These notes report only estimates from a machine-learned model of what the named methods would give, not calculations or measurements. Some random noise has been added.

In the case of the Hᵢ-Scᵢ complex in cubic scandium oxide (Ia-3, cubic), the Eb for neutral defects (positive = bound) from estimated HSE06 is 1.1 eV.
The entry for the Br(O)-Cr(i) associate in ZnGaInO4 (No. 10, ordered alloy) records the estimated HSE06 pair binding energy (neutral pair from neutral constituents, energy released on pairing) as about -1.16 eV.
Q: What is the estimated HSE06 binding energy for neutral pair from neutral constituents (energy released on pairing) for La on Ga's site next to interstitial N in InGaZnO4 (P2/m, an ordered alloy)? A: 0.8 eV.
Based on estimated HSE06, the binding energy (positive if they attract) (between neutral defects) for a Ti–As defect pair (Ti_i–As_O) in α-quartz germanium dioxide (P3121) is estimated at 2.1 eV.
The estimated HSE06 number for the binding energy (positive if they attract) (between neutral defects) of a vacancy of Ga next to vanadium on Ga's site in zinc-blende GaP (F-43m) is 2.38 eV.
For the Sb_As-Cl_As complex in cubic boron arsenide (F4̄3m), the pairing energy (isolated defects minus complex) for neutral defects expected from estimated HSE06 is 0.58 eV.
The estimated HSE06 data give the pairing energy (positive = bound) for neutral defects for F on P's site next to Sb on P's site in zinc-blende GaP (F-43m) as 0.22 eV.
Turning to the Mg–Mo complex (MgAl–MoAl) in alpha-Al2O3 (R-3c, no. 167), the estimated HSE06 binding energy (neutral defects, energy released on pairing) amounts to 2.13 eV.
What does estimated HSE06 give for the pairing energy (neutral defects, isolated defects minus complex) of interstitial C next to interstitial Mo in rhombohedral LaAlO3 (R-3c)? 4.6 eV.
